Surrogate-model predictions for materials that may not exist:

Q: What does ML-r2SCAN+U give for CaMnAl₂O₆ (Cmcm, no. 63)?
A: The bulk modulus B_0 is 142 GPa.

Task: estimate the ML-r²SCAN result for NaNb₂CO₂ (P6₃/mmc, no. 194).
Answer: bulk modulus B_0 168 GPa

Task: estimate the ML-r²SCAN result for Nd₅Ge₃C (P-3, no. 147).
Answer: bulk modulus B_0 62 GPa

Q: What does ML-r2SCAN+U give for CoCrO3 (P63/mcm)?
A: The bulk modulus B_0 is 228 GPa.